Compound  Theory  Remark  Mean nearest-neighbour bond distance [angstrom]
amorphous 55.8HfO₂-42.6TiO₂-1.5Al₂O₃ (mol%)  ML-r²SCAN+rVV10  a learned potential made the glass  2.037
amorphous 36.1Ta₂O₅-40.8GeO₂-15SiO₂-8.2WO₃ (mol%)  ML-r²SCAN+rVV10  a learned potential made the glass  1.860
amorphous B₀.₆₇La₀.₃₃O₁.₁₄₇N₀.₂₃₅  ML-r²SCAN+rVV10  a learned potential made the glass  2.032
amorphous Al57Ti32Si11 oxynitride with 47% N  ML-r²SCAN+rVV10  a learned potential made the glass  1.897
amorphous 92Ta₂O₅-8Y₂O₃ (mol%)  ML-r²SCAN+rVV10  a learned potential made the glass  1.993
amorphous 51.6ZrO₂-25.8Al₂O₃-22.6SiO₂ (mol%)  ML-r²SCAN+rVV10  a learned potential made the glass  1.945
amorphous Al₅₉Nb₂₆H₉O₆ (1.752 g/cm3)  ML-r²SCAN+rVV10  a learned potential made the glass  2.402
amorphous Mg37Sn25In21Zn17 oxide  ML-r²SCAN+rVV10  a learned potential made the glass  2.065